# Properties predicted by machine learning for real and hypothetical materials

Formula	Space group	System	Functional	Remark	Result
Y3YbLi4Rb8F24	P3m1, No. 156	-	ML-r²SCAN	-	conduction-band effective mass 48 m₀
BaInAsH2	Cmcm	-	ML-r²SCAN	-	conduction-band effective mass 0.218 m₀
La3Re2Si2RhN4	Pc	-	ML-r²SCAN	-	shear elastic modulus 81 GPa
Ni3GaSi2	P6_3/mmc, No. 194	-	ML-GGA-PBEsol	-	shear elastic modulus 77 GPa
In0.9375Al0.0625P/In0.75Al0.1875Ga0.0625As0.75Sb0.25 heterostructure (substrate: In0.625Ga0.375As0.5625Sb0.4375(001))	-	-	ML-HSE06 + SOC	this method failed a lab check	barrier height for electrons going from the first layer to the second layer -0.21 eV
BaAlO4B	Ccc2, No. 37	Al on the Ba site, at the defect's most favorable μ limit	ML-r²SCAN with HSE06 band edges	further charges may be stable	defect formation energy at mid-gap 2.21 eV
Nb3Ir on Ga2AsSb(110)	-	-	ML-r²SCAN with HSE06 band edges	this method failed a lab check	n-type Schottky barrier height 0.10 eV
UY3Na3S8	R-3m, No. 166	substitutional N on the S site, at the defect's most favorable μ limit	ML-r²SCAN with HSE06 band edges	further charges may be stable	defect formation energy at mid-gap 1.75 eV
amorphous Si51Y40Sr9 oxide	-	-	ML-r²SCAN with HSE06's shift	a learned potential made the glass; this method failed a lab check	estimated band gap energy by the Tauc method 6.30 eV
SbVO3F4	Pm, No. 6	-	ML-HSE	-	estimated band gap Eg 4.12 eV
ZnTi2N	Cmcm, No. 63	neutral N vacancy, N-rich regime	ML-r²SCAN	-	defect formation enthalpy ΔHf 4.43 eV
Li3GdBr6 (101) surface	C2, No. 5	-	ML-r²SCAN+rVV10	-	surface energy γ 0.26 J/m2
Au3N22H8	P2_1/c, No. 14	-	ML-HSE	-	estimated band gap Eg 2.23 eV
LuTmCl6	C2, No. 5	-	ML-r²SCAN	-	electronic part of the relative permittivity at the r²SCAN level 2.85
film of cubic GaP(110) on orthorhombic Ca2Si(011)	-	-	ML-r²SCAN+rVV10 with HSE06 band edges	-	barrier height for holes going from the film to the substrate -0.92 eV
cubic MgAg(111)/orthorhombic SrBi2Ta2O9(100) junction	-	-	ML-r²SCAN+rVV10	this method failed a lab check	separation work 1.97 J/m2
In3AgTi6	P2_1/m, No. 11	-	ML-r²SCAN	-	estimated band gap Eg 0.00 eV
La2Ge (310) surface	I4/mcm, No. 140	-	ML-r²SCAN	-	workfunction 2.80 eV
BaY2Te3	P-3m1	-	ML-r²SCAN	-	estimated band gap Eg 0.00 eV
AgTe	P-3m1, No. 164	-	ML-r²SCAN+rVV10	-	shear elastic modulus 7.1 GPa
amorphous Zn69As20In11 oxide	-	-	ML-r²SCAN+rVV10	a learned potential made the glass	density ρ 5.47 g/cm3
Ge/Si0.15625Ge0.84375 heterostructure (substrate: InP(001))	-	-	ML-HSE06 + SOC	this method failed a lab check	barrier height for electrons going from the first layer to the second layer 0.07 eV
glassy Co–K–Fe (81 at.% Co, 14 at.% K and 5 at.% Fe)	-	-	ML-r²SCAN	a learned potential made the glass	density ρ 6.57 g/cm3
BaTiO3	C2/c	(10-1) surface	ML-r²SCAN	-	valence band maximum below the vacuum level 6.27 eV
V3GaO6 (110) surface	Ia-3, No. 206	from the bulk band edges	ML-HSE	-	valence band maximum below the vacuum level 5.59 eV
CrSnSe	R-3m	-	ML-HSE	-	estimated band gap Eg 0.00 eV
LaTa3N6	P21/m	neutral N vacancy, N-rich	ML-r²SCAN	-	defect formation enthalpy ΔHf 0.42 eV
TcO3F (pertechnetyl fluoride)	P2/c, No. 13	-	ML-r²SCAN+rVV10	-	shear elastic modulus 15.6 GPa
Y3Ti5Ge2Rh3O23	C2	Zr on Y's site	ML-DD-RSH-CAM	further charges may be stable	(+/0) thermodynamic transition level above the valence band edge 3.14 eV
Al11Y3	Immm, No. 71	-	ML-r²SCAN, quasi-harmonic to first order	-	direction-averaged linear expansion coefficient αL(300 K) computed with the r2SCAN functional 13.8 ppm/°C
Ba3GeS5	I4/mcm	(100) surface	ML-r²SCAN	-	valence band maximum below the vacuum level 4.33 eV
Rb3AcBi2S6	C2/m	-	ML-r²SCAN+rVV10	-	conduction-band effective mass 0.59 m₀